Crystal; Symmetry; Method; Energy of the lowest-lying plasmon [eV]
Ca2Al8Sn4Ru; I4/mmm; ML-DFT (r2SCAN); 15
Mg2Ti15Si19; I41/amd; ML-DFT (r2SCAN); 19
BaTi4; I4/mmm; ML-DFT (r2SCAN); 10
ScCaPd; P-62m; ML-DFT (r2SCAN); 10
MnMgPt2; R-3m; ML-DFT (r2SCAN); 16
PdGa7Bi2P2; I4/mmm; ML-DFT (r2SCAN); 15
ScMg4NbRh4; Cmmm; ML-DFT (r2SCAN); 13
CuSi3; P63/mmc; ML-DFT (r2SCAN); 18
Ba2RuSi2; C2/m; ML-DFT (r2SCAN); 11
Ca4RuAu3; Pmm2; ML-DFT (r2SCAN); 9
Sr2TiAl2Zn8Pd3; P-3m1; ML-DFT (r2SCAN); 12
BaPt2Al; P-6m2; ML-DFT (r2SCAN); 10